Approximate values from a learned model for possibly hypothetical materials (not calculations):

ML-r²SCAN run on BaGe₄O₉ [P321] finished: direction-averaged coefficient of linear thermal expansion (CLTE) at 300 K = 5.4 ppm/K
ML-r²SCAN run on Rh₃Ag [Pm-3m] finished: direction-averaged coefficient of linear thermal expansion (CLTE) at 300 K = 11.2 ppm/K
ML-r2SCAN, quasi-harmonic to first order run on BiSrLiS₃ [P2₁/m] finished: mean linear thermal expansion coefficient at 300 K from r2SCAN = 18.9 ppm/K
ML-r2SCAN, quasi-harmonic to first order run on ZrMg3N4 [Pm-3m] finished: mean linear thermal expansion coefficient at 300 K from r2SCAN = 11.0 ppm/K
ML-r²SCAN run on Hg₃NaGeS₈ [Pccn] finished: direction-averaged coefficient of linear thermal expansion (CLTE) at 300 K = 19.3 ppm/K
ML-r²SCAN run on Sn₃ZnMg₂Lu₃Y₃O₁₈ [R3] finished: direction-averaged coefficient of linear thermal expansion (CLTE) at 300 K = 7.4 ppm/K
ML-r2SCAN, quasi-harmonic to first order run on Ge₃P₆Au₇ [P2/m] finished: mean linear thermal expansion coefficient at 300 K from r2SCAN = 9.7 ppm/K
ML-r²SCAN run on ScLa₃Ge₂ [Immm] finished: direction-averaged coefficient of linear thermal expansion (CLTE) at 300 K = 11.3 ppm/K
ML-r2SCAN, quasi-harmonic to first order run on SrGaY₃ [Pm-3m] finished: mean linear thermal expansion coefficient at 300 K from r2SCAN = 12.2 ppm/K
ML-r2SCAN, quasi-harmonic to first order run on PbHf₂C MAX phase finished: mean linear thermal expansion coefficient at 300 K from r2SCAN = 7.8 ppm/K
ML-r2SCAN, quasi-harmonic to first order run on Ni₄Ga₃HfGe [C2/m] finished: mean linear thermal expansion coefficient at 300 K from r2SCAN = 12.2 ppm/K
ML-r²SCAN run on GaVO3 [R-3] finished: direction-averaged coefficient of linear thermal expansion (CLTE) at 300 K = 6.6 ppm/K
ML-r2SCAN, quasi-harmonic to first order run on LiSi₃ [Pnma] finished: mean linear thermal expansion coefficient at 300 K from r2SCAN = 14.4 ppm/K
ML-r²SCAN run on V₃Ti₃Si₂C₃ [P-62m] finished: direction-averaged coefficient of linear thermal expansion (CLTE) at 300 K = 6.8 ppm/K
ML-r²SCAN run on Zn₂MnBa₂As₂O₂ [I4/mmm] finished: direction-averaged coefficient of linear thermal expansion (CLTE) at 300 K = 16.0 ppm/K
ML-r2SCAN, quasi-harmonic to first order run on GaMn₈Y₇O₂₀ [Pmmn] finished: mean linear thermal expansion coefficient at 300 K from r2SCAN = 8.7 ppm/K
ML-r2SCAN, quasi-harmonic to first order run on Co₁₇Sm₄B₃ [Cmmm] finished: mean linear thermal expansion coefficient at 300 K from r2SCAN = 12.2 ppm/K
ML-r2SCAN, quasi-harmonic to first order run on TaP2 [P6222] finished: mean linear thermal expansion coefficient at 300 K from r2SCAN = 6.5 ppm/K
ML-r2SCAN, quasi-harmonic to first order run on CuZnO₂ [P6₃mc] finished: mean linear thermal expansion coefficient at 300 K from r2SCAN = 5.0 ppm/K
ML-r2SCAN+rVV10 run on HgMgO2 [P3m1] finished: direction-averaged coefficient of linear thermal expansion (CLTE) at 300 K = 5.7 ppm/K
ML-r2SCAN, quasi-harmonic to first order run on UFeGa2 [Cmcm] finished: mean linear thermal expansion coefficient at 300 K from r2SCAN = 13.5 ppm/K
ML-r2SCAN, quasi-harmonic to first order run on La2Pd3Sn2 [C2/m] finished: mean linear thermal expansion coefficient at 300 K from r2SCAN = 14.1 ppm/K
ML-r2SCAN, quasi-harmonic to first order run on IrHoSb [Pnma] finished: mean linear thermal expansion coefficient at 300 K from r2SCAN = 10.2 ppm/K
ML-r²SCAN run on Ga₄Hf₅ [Pnma] finished: direction-averaged coefficient of linear thermal expansion (CLTE) at 300 K = 9.0 ppm/K
ML-r2SCAN+rVV10 run on InBi3 [R-3m] finished: direction-averaged coefficient of linear thermal expansion (CLTE) at 300 K = 16.4 ppm/K
ML-r2SCAN+rVV10 run on Ga₂In₃ZnBa₂P₂ [Pm] finished: direction-averaged coefficient of linear thermal expansion (CLTE) at 300 K = 15.7 ppm/K
ML-r²SCAN run on Sn₃PdLa [I4mm] finished: direction-averaged coefficient of linear thermal expansion (CLTE) at 300 K = 13.7 ppm/K
ML-r2SCAN, quasi-harmonic to first order run on TlH2PO4 [P21/c] finished: mean linear thermal expansion coefficient at 300 K from r2SCAN = 20.6 ppm/K
ML-r2SCAN, quasi-harmonic to first order run on Zr₂HfAs₁₂O₃₂ [P-43m] finished: mean linear thermal expansion coefficient at 300 K from r2SCAN = 3.9 ppm/K
ML-r2SCAN, quasi-harmonic to first order run on Mg6Ni16P7 [P1] finished: mean linear thermal expansion coefficient at 300 K from r2SCAN = 12.7 ppm/K
ML-r²SCAN run on C₉H₁₃NO₃ [P2₁] finished: direction-averaged coefficient of linear thermal expansion (CLTE) at 300 K = 23.7 ppm/K
ML-r2SCAN, quasi-harmonic to first order run on NbNi₅O₁₂ [C2/m] finished: mean linear thermal expansion coefficient at 300 K from r2SCAN = 6.4 ppm/K